formula & space group & theory & remark & result \\
\hline
Zn$_{0.1875}$Cd$_{0.125}$Mg$_{0.6875}$S/Zn$_{0.1875}$Mg$_{0.8125}$S$_{0.3125}$Se$_{0.4375}$Te$_{0.25}$ heterojunction, coherently strained to (001)-oriented MgS$_{0.875}$Se$_{0.125}$ & - & ML-HSE06 + spin-orbit coupling & - & estimated first layer's gap 3.82 eV \\
V$_{2}$Sc$_{8}$Ge & C2/m, #12 & ML-r2SCAN meta-GGA & - & lowest plasma frequency 1.05 eV \\
Sb$_{3}$S$_{7}$ glass & - & ML-r2SCAN+rVV10 & a learned potential made the glass & mean coordination 2.4 \\
SrScAl & P3m1, #156 & ML-r2SCAN meta-GGA & - & interband ε2 (1 eV) 32.0 \\